Output of a DFT surrogate for possibly hypothetical materials (not calculations):

1. MgScTa$_2$N$_4$ (space group P6$_3$/mmc): ML-r²SCAN B$_0$ 264 GPa
2. Sr$_2$SnZrO$_6$ (space group P2$_1$/c): ML-r²SCAN B$_0$ 163 GPa
3. NaCr$_3$(SO$_4$)$_2$(OH)$_6$ (space group R$\bar{3}$m): ML-r²SCAN+U B$_0$ 71 GPa
4. La$_4$Co$_3$O$_{10}$ (space group P2$_1$/c): ML-r²SCAN B$_0$ 160 GPa
5. LiAg3Ge2Se2S4 (space group P3m1): ML-r²SCAN+rVV10 B$_0$ 59 GPa
6. LuZr$_2$As$_3$ (space group P$\bar{3}$m1): ML-r²SCAN B$_0$ 112 GPa
7. Hf2TiRh2N6 (space group Cm): ML-r²SCAN B$_0$ 226 GPa
8. La$_3$Sm$_2$Si$_6$Pd$_3$Ru$_3$ (space group Pmm2): ML-r²SCAN B$_0$ 109 GPa
9. ScTa2Rh2 (space group I4/mmm): ML-r²SCAN B$_0$ 183 GPa
10. VRh$_4$Ir (space group Fd$\bar{3}$m): ML-r²SCAN B$_0$ 294 GPa
11. LiBiSn$_3$Te$_5$ (space group Cm): ML-r²SCAN B$_0$ 29.5 GPa
12. ZrNbAgSe$_4$ (space group P$\bar{6}$m2): ML-r²SCAN B$_0$ 57 GPa
13. Pt5In3 (space group Cmmm): ML-r²SCAN B$_0$ 185 GPa
14. ZrCo$_2$Au$_3$ (space group Cmmm): ML-r²SCAN B$_0$ 154 GPa
15. WZn$_7$ (space group R$\bar{3}$m): ML-r²SCAN B$_0$ 120 GPa
16. In3AsS6 (space group P41212): ML-r²SCAN+rVV10 B$_0$ 48.5 GPa
17. Zn$_3$Ga$_6$Fe$_9$Co$_7$Rh$_{12}$ (space group I4/mmm): ML-GGA-PBEsol B$_0$ 209 GPa
18. CaZr$_{12}$InN$_{11}$ (space group P$\bar{3}$m1): ML-r²SCAN B$_0$ 205 GPa
19. Ca2MgSO6 (space group P21/c): ML-r²SCAN B$_0$ 155 GPa
20. TlScS$_2$ (space group R$\bar{3}$m): ML-r²SCAN+rVV10 B$_0$ 59 GPa
21. CsMgScTe$_3$ (space group Cmcm): ML-r²SCAN+rVV10 B$_0$ 23.4 GPa
22. Cs2Rb2Pt2SeO3 (space group P-1): ML-r²SCAN B$_0$ 29.0 GPa
23. SmGa$_3$Br$_{12}$ (space group P3$_1$21): ML-r²SCAN+rVV10 B$_0$ 10.4 GPa
24. HfZr2C2 (space group C2/c): ML-r²SCAN B$_0$ 168 GPa
25. Cs$_3$KLi$_2$(VO$_4$)$_2$ (space group P1): ML-r²SCAN B$_0$ 33.2 GPa
26. Ca3LaNbAuO8 (space group I4/m): ML-r²SCAN B$_0$ 123 GPa
27. Al(NO$_3$)$_3$·6H$_2$O (space group C2/c): ML-r²SCAN+rVV10 B$_0$ 23.9 GPa
28. CsSc$_7$Ir$_4$Pt$_4$In$_3$Te$_2$ (space group Pmmm): ML-r²SCAN B$_0$ 65 GPa
29. HfZnSiAl (space group Pmmm): ML-r²SCAN B$_0$ 123 GPa
30. Au$_2$InBi (space group Pm): ML-r²SCAN B$_0$ 75 GPa
31. Ca2RhGe2 (space group P4/mbm): ML-r²SCAN B$_0$ 74 GPa
32. Y$_5$Ir (space group P4/mmm): ML-r²SCAN B$_0$ 51.4 GPa